| Crystal | Space group | Theory | Result |
|---|---|---|---|
| Be₄S₃Se | P4̄3m, no. 215 | ML-r2SCAN+rVV10 | mean linear thermal expansion at 300 K 6.6 ppm/K |
| Cu₃Sb | P4/nmm, no. 129 | ML-r2SCAN, quasi-harmonic to first order | mean linear thermal expansion at 300 K by r2SCAN 22.6 10⁻⁶/K |
| Ti₂Mn₃ | Cmcm, no. 63 | ML-r²SCAN | mean linear thermal expansion at 300 K 12.3 ppm/K |
| Ho₂CuGe₆ | Amm2, no. 38 | ML-r2SCAN, quasi-harmonic to first order | mean linear thermal expansion at 300 K by r2SCAN 13.4 10⁻⁶/K |
| CaMgBr₂Cl₂O₁₂ | P3, no. 143 | ML-r2SCAN+U | mean linear thermal expansion at 300 K 19.9 ppm/K |
| Si3N4 | P63/m | ML-r2SCAN, quasi-harmonic to first order | mean linear thermal expansion at 300 K by r2SCAN 0.9 10⁻⁶/K |
| SbAsSeS₂ | P2₁, no. 4 | ML-r²SCAN | mean linear thermal expansion at 300 K 17.5 ppm/K |
| Ba2GaSi | Amm2 | ML-r2SCAN, quasi-harmonic to first order | mean linear thermal expansion at 300 K by r2SCAN 15.8 10⁻⁶/K |
| Ca₂Zn₅B₄ | Fmmm, no. 69 | ML-r²SCAN | mean linear thermal expansion at 300 K 13.8 ppm/K |
| MgTiCH | P4/mmm, no. 123 | ML-r2SCAN, quasi-harmonic to first order | mean linear thermal expansion at 300 K by r2SCAN 10.5 10⁻⁶/K |
| CaPd5C3 | P-3m1 | ML-r2SCAN, quasi-harmonic to first order | mean linear thermal expansion at 300 K by r2SCAN 10.2 10⁻⁶/K |
| Ti₁₀Ni₉C₃ | C222₁, no. 20 | ML-r2SCAN, quasi-harmonic to first order | mean linear thermal expansion at 300 K by r2SCAN 8.6 10⁻⁶/K |
| MgP3Te | P21 | ML-r2SCAN+rVV10, quasi-harmonic to first order | mean linear thermal expansion at 300 K by r2SCAN 8.9 10⁻⁶/K |
| TiRh₃In₂ | P4/mmm, no. 123 | ML-r²SCAN | mean linear thermal expansion at 300 K 10.9 ppm/K |
| Sr₂Zr₃Mn₂Sn₁₂Pt | P3̄m1, no. 164 | ML-r2SCAN, quasi-harmonic to first order | mean linear thermal expansion at 300 K by r2SCAN 15.3 10⁻⁶/K |
| InSnO₂ | R3̄m, no. 166 | ML-r2SCAN, quasi-harmonic to first order | mean linear thermal expansion at 300 K by r2SCAN 10.7 10⁻⁶/K |
| Li₄Ni₃PtSi₁₆ | P4/mmm, no. 123 | ML-r2SCAN, quasi-harmonic to first order | mean linear thermal expansion at 300 K by r2SCAN 12.4 10⁻⁶/K |
| K2Sr2Li2XeBr10 | P2/c | ML-r2SCAN+rVV10, quasi-harmonic to first order | mean linear thermal expansion at 300 K by r2SCAN 31.4 10⁻⁶/K |
| Zr₅Ge₃B | P6₃/mcm, no. 193 | ML-r2SCAN, quasi-harmonic to first order | mean linear thermal expansion at 300 K by r2SCAN 8.0 10⁻⁶/K |
| Rb₁₂Ga₂Ru₃O₁₈ | P1, no. 1 | ML-r²SCAN | mean linear thermal expansion at 300 K 21.1 ppm/K |
| Cd₂Sn₃O₈ | C2/m, no. 12 | ML-r2SCAN, quasi-harmonic to first order | mean linear thermal expansion at 300 K by r2SCAN 5.6 10⁻⁶/K |
| ZrMn₇O₁₆ | Cmcm, no. 63 | ML-r2SCAN, quasi-harmonic to first order | mean linear thermal expansion at 300 K by r2SCAN 4.6 10⁻⁶/K |
| Hf₄ScPaTi₂N₈ | P4/mmm, no. 123 | ML-r2SCAN, quasi-harmonic to first order | mean linear thermal expansion at 300 K by r2SCAN 7.2 10⁻⁶/K |
| SrMg₂O₃ | Cmcm, no. 63 | ML-r2SCAN, quasi-harmonic to first order | mean linear thermal expansion at 300 K by r2SCAN 11.4 10⁻⁶/K |
| Dy₂S₃ | C2/m, no. 12 | ML-r²SCAN | mean linear thermal expansion at 300 K 10.1 ppm/K |
| CuPdPtS₄ | Imma, no. 74 | ML-r2SCAN, quasi-harmonic to first order | mean linear thermal expansion at 300 K by r2SCAN 8.4 10⁻⁶/K |
| Ti₁₁In₄GaAuC₆ | P1, no. 1 | ML-r2SCAN, quasi-harmonic to first order | mean linear thermal expansion at 300 K by r2SCAN 8.2 10⁻⁶/K |
| Ti₃Co₂O | P4₁32, no. 213 | ML-r2SCAN, quasi-harmonic to first order | mean linear thermal expansion at 300 K by r2SCAN 8.8 10⁻⁶/K |
| BiGaTeO₆ | P312, no. 149 | ML-r2SCAN, quasi-harmonic to first order | mean linear thermal expansion at 300 K by r2SCAN 6.8 10⁻⁶/K |
| Mn₃As | I4̄3d, no. 220 | ML-r2SCAN, quasi-harmonic to first order | mean linear thermal expansion at 300 K by r2SCAN 19.6 10⁻⁶/K |
| TiN | P6̄m2, no. 187 | ML-r2SCAN, quasi-harmonic to first order | mean linear thermal expansion at 300 K by r2SCAN 6.2 10⁻⁶/K |
| MgZr(FeO₃)₂ | R3̄, no. 148 | ML-r2SCAN, quasi-harmonic to first order | mean linear thermal expansion at 300 K by r2SCAN 8.0 10⁻⁶/K |